A fitted model's guesses for real and hypothetical materials

ML-r2SCAN meta-GGA run on KTl5S8 [C2/m] finished: estimated minimum direct energy gap = 1.07 eV
ML-r2SCAN meta-GGA run on Sr₃Nb₂Co₃Si₄O₂₂ [C2/c, No. 15] finished: estimated minimum direct energy gap = 0.81 eV